Machine-learning estimates, not calculations

Calculations on ZnS(110) (F-43m) with a CsBr(110) (Pm-3m) overlayer with estimated r2SCAN+rVV10 yield a work of separation of 0.31 J m-2.
Calculations on SrPd2(111) (Fd-3m) with a Tm(0001) (P63/mmc) overlayer with estimated r2SCAN+rVV10 yield a work of separation of 2.54 J m-2.